Estimated by a model fitted to DFT

We ran estimated r2SCAN+rVV10 on trigonal SiO2(10-11) covered by CoGa(110) (remark: this method failed a lab check: work of separation) and found that its work of separation is 1.74 J/m².

We ran estimated r2SCAN+rVV10 on Ti3Al(0001) covered by TaO2(100) and found that its work of separation is 3.33 J/m².

We ran estimated r2SCAN+rVV10 on RbCl(100) covered by NbRu(101) (remark: this method failed a lab check: work of separation) and found that its work of separation is 0.68 J/m².

We ran estimated r2SCAN+rVV10 on ScSb(100) covered by TaB2(10-11) and found that its work of separation is 1.57 J/m².